These calculated values have been blurred a little, so none is exact

{"compound": "monoclinic HfO2", "system": "S–Sn defect pair (S_{O}–Sn_{Hf})", "method": "approximate HSE06", "remark": "a level of S_O–Sn_Hf may be missing", "transition level above valence band (+2/0) [eV]": 1.74}
{"compound": "c-Si", "system": "C–Cu defect pair (C_{Si}–Cu_{i})", "method": "approximate HSE06", "binding energy (positive if they attract) (C_Si(0) + Cu_i(+1) → C_Si–Cu_i(+1)) [eV]": 0.28}
{"compound": "hexagonal GaN", "system": "In–P defect pair (In_{Ga}–P_{N})", "method": "approximate HSE06", "binding energy (positive if they attract) (In_Ga(0) + P_N(+1) → In_Ga–P_N(+1)) [eV]": -0.51}
{"compound": "low quartz (SiO2)", "system": "Al–H defect pair (Al_{Si}–H_{i})", "method": "approximate HSE06", "transition level above valence band (+1/0) [eV]": 0.47}